Calculated results with some random noise added

formula & system & theory & complex binding energy for Al$_\text{Hf}^{×}$ + Si$_\text{Hf}^{×}$ → (Al$_\text{Hf}$-Si$_\text{Hf}$)$^{×}$ (energy released on pairing) [eV] \\
\hline
monoclinic HfO$_2$ & silicon–aluminum defect pair (SiHf–AlHf) & approximate HSE06 hybrid DFT & 0.42 \\